# Approximate values from a learned model (not first-principles results)

Co3Rh4Ir (C2/m) / ML-DFT-r2SCAN / cohesive energy with SOC: 5.13 eV per atom